compound	symmetry	functional	result
Sr2Ir4Ge5	Cmcm	ML-r²SCAN	distance to the next valence band 0.082 eV
Y2Cu intermetallic	Pnma, orthorhombic	ML-r²SCAN	interband ε2 (1.5 eV) 22.4
Ba2Y9Ag4Hg9	P2221	ML-r²SCAN	Young's modulus 65 GPa
bismuth magnesium aluminum oxide (BiMg2AlO6)	R3, rhombohedral	ML-r2SCAN shifted to the HSE06 gap	refractive index at 589 nm (across c) 2.12